# Machine-learning estimates for real and hypothetical materials

## La2Mg6Y13 (C2/m, #12)
ML-r²SCAN results
negative ratio of transverse to axial strain: 0.268

## FO4PbRe (C2/m, #12)
ML-r²SCAN results
negative ratio of transverse to axial strain: 0.381